* Si (001) with a NiAs₂ overlayer, with B segregation: ML-r²SCAN with HSE06 band edges (remark: this method failed a lab check) n-type barrier height 0.71 eV
* 6H-SiC (0001̄) with an Ag₃In overlayer: ML-r²SCAN with HSE06 band edges (remark: this method failed a lab check) n-type barrier height 2.53 eV
* GaN (0001) with a Mo₂C overlayer: ML-r²SCAN with HSE06 band edges (remark: this method failed a lab check) n-type barrier height 1.20 eV
* 4H-SiC (0001̄) with a ScRe₂ overlayer: ML-r²SCAN with HSE06 band edges (remark: this method failed a lab check) n-type barrier height 1.07 eV
* Si (111) with an YS overlayer: ML-r²SCAN with HSE06 band edges (remark: this method failed a lab check) n-type barrier height 0.53 eV
* ZnS (001) with a Ta₂B overlayer: ML-r²SCAN with HSE06 band edges (remark: this method failed a lab check) n-type barrier height 1.06 eV
* AlAs (001) with a CuGa₂ overlayer: ML-r²SCAN with HSE06 band edges (remark: this method failed a lab check) n-type barrier height 0.96 eV
* V2AlC on AlGaAs2(001): ML-r²SCAN with HSE06 band edges (remark: this method failed a lab check) n-type barrier height 0.78 eV
* AlGaN₂ (101̄0) with a TiC overlayer: ML-r²SCAN with HSE06 band edges (remark: this method failed a lab check) n-type barrier height 1.48 eV
* V3B2 on Si(111), with segregated Se: ML-r²SCAN with HSE06 band edges (remark: this method failed a lab check) n-type barrier height 0.44 eV
* ZnO (0001) with a LaIr₂ overlayer: ML-r²SCAN with HSE06 band edges (remark: this method failed a lab check) n-type barrier height -0.30 eV
* Ge (110) with a LaPt₅ overlayer: ML-r²SCAN with HSE06 band edges (remark: this method failed a lab check) n-type barrier height 0.66 eV
* 3C-SiC (001) with a ScRh overlayer: ML-r²SCAN with HSE06 band edges (remark: this method failed a lab check) n-type barrier height 0.45 eV
* Cd₂SeTe (001) with a Ti₅Sn₃ overlayer: ML-r²SCAN with HSE06 band edges (remark: this method failed a lab check) n-type barrier height -0.09 eV
* InGaAs₂ (001) with a CuGa₂ overlayer: ML-r²SCAN with HSE06 band edges (remark: this method failed a lab check) n-type barrier height 0.02 eV
* InAlP₂ (110) with a Cr₃Si overlayer: ML-r²SCAN with HSE06 band edges (remark: this method failed a lab check) n-type barrier height 0.92 eV
* c-BN (110) with an YTe overlayer: ML-r²SCAN with HSE06 band edges (remark: this method failed a lab check) n-type barrier height 2.06 eV
* AlGaN₂ (101̄0) with a Rh overlayer: ML-r²SCAN with HSE06 band edges (remark: this method failed a lab check) n-type barrier height 2.33 eV
* GaSb (001) with a ZrRu₂ overlayer: ML-r²SCAN with HSE06 band edges (remark: this method failed a lab check) n-type barrier height 0.35 eV
* 3C-SiC (110) with a TaPd₂ overlayer: ML-r²SCAN with HSE06 band edges (remark: this method failed a lab check) n-type barrier height 0.63 eV
* AlGaSb₂ (001) with a PtGe overlayer: ML-r²SCAN with HSE06 band edges (remark: this method failed a lab check) n-type barrier height 0.49 eV
* Au2Ga on BP(001): ML-r²SCAN with HSE06 band edges (remark: this method failed a lab check) n-type barrier height 1.17 eV
* Si (001) with a LaZn overlayer, with Ag segregation: ML-r²SCAN with HSE06 band edges (remark: this method failed a lab check) n-type barrier height 0.18 eV
* β-Ga₂O₃ (2̄01) with a CuGa₂ overlayer: ML-r²SCAN with HSE06 band edges (remark: this method failed a lab check) n-type barrier height 0.40 eV
* CaAg on ZnO(10-10): ML-r²SCAN with HSE06 band edges (remark: this method failed a lab check) n-type barrier height -0.19 eV
* AlGaN₂ (0001) with a TaPt₂ overlayer: ML-r²SCAN with HSE06 band edges (remark: this method failed a lab check) n-type barrier height 1.54 eV
* β-Ga₂O₃ (001) with a La₃Sn₇ overlayer: ML-r²SCAN with HSE06 band edges (remark: this method failed a lab check) n-type barrier height 0.10 eV
* ZrN on c-BN(110): ML-r²SCAN with HSE06 band edges (remark: this method failed a lab check) n-type barrier height 2.78 eV
* ErAu2 on Ge(001): ML-r²SCAN with HSE06 band edges (remark: this method failed a lab check; 4f levels left out) n-type barrier height 0.30 eV
* H-terminated diamond (111) with a HfAl₃ overlayer: ML-r²SCAN with HSE06 band edges (remark: this method failed a lab check) n-type barrier height 4.79 eV
* c-BN (110) with an IrGa overlayer: ML-r²SCAN with HSE06 band edges (remark: this method failed a lab check) n-type barrier height 2.85 eV
* Ti5Ge3 on Si(110): ML-r²SCAN with HSE06 band edges (remark: this method failed a lab check) n-type barrier height 0.35 eV